Estimates from a network trained on simulations for possibly hypothetical materials (not first-principles results):

[ML-r2SCAN meta-GGA] MnPdCu6 (Fm-3m): formation energy = -0.1 eV/atom